Estimates, from a fitted model

For each compound: ML-estimated bandgap [eV]; ML-estimated volume modulus [GPa]; ML-estimated thermal conductivity [W/m·K]; ML-estimated Young's modulus [gigapascals]
Sn₀.₉₆Ge₀.₀₄Te: 0.23 37.8 2.3 58
orthorhombic Sr₂ZnSe₃ (Pnma): 2.78 47.0 1.3 64
monoclinic Mn₀.₂Gd₁.₈TiZnO₆ (P2₁/c): 2.72 169 2.2 194
Ce0.3Sm0.7O1.75: 3.10 140 3.1 174
Ge₀.₀₈Pb₀.₉Se₀.₉₂S₀.₁: 0.31 48.4 0.9 61
rhombohedral Zn₃SbO₆ (R3̄): 3.49 160 4.7 143
K₆Mn₂Zn₃Si₃Te₁₄: 1.82 20.6 0.76 28.1
K2GeTe3: 1.15 14.1 0.78 18.1
Ti₀.₅₃Mg₀.₄₇O₂: 3.43 133 4.3 178
LiIrO₂: 2.04 139 10 148
KSrSbH₂O₅: 4.12 60 1.5 78
Tl2CdSiS4: 2.51 28.2 0.56 30.7
Sr₆BiAs₃S₁₂: 1.85 39.6 0.71 50
tetragonal CsAgS (P4/nmm): 2.24 21.1 0.61 25.9
La(AsS₂)₃: 1.93 33.7 0.9 43.2
LaZrTiPO₈: 3.73 115 2.4 138
Hg₅AlInTe₈: 0.73 33.8 0.57 36.9
rhombohedral ScCuTe₁.₈Se₀.₂ (R3m): 0.54 51 1.4 67
Mn₀.₉₂Fe₀.₀₈ZrO₃: 3.11 162 3.4 177
KBiP2S5.52Se0.48: 2.18 23.7 0.77 30.7
LiNb5O13: 3.57 131 2.3 151
Cs2NaLaCl5.99Br0.01: 6.87 19.2 0.69 24.5
In₂Ag₂Hg₂As₂S₁₁: 2.10 32.0 0.49 40.1
PbLa₂NbSe₆: 0.83 53 0.55 68
CeMg₄N₄: 2.12 118 5.3 189
Ba5(BiS3)3Cl: 1.51 40.2 0.58 53
Ca0.9Mg0.1O: 6.76 116 10 191
In₁.₇₂As₀.₂₆S₂.₄Se₀.₆: 2.03 35.3 1.0 44.5
PCO2: 4.94 10.3 6.0 17.3
Cd2In0.94Ga0.06AgS4: 1.90 56 1.8 45.8
Tl2Zn3Se4: 1.97 33.4 0.8 45.1
Ca0.75Hf2.25N4: 1.68 194 4.6 300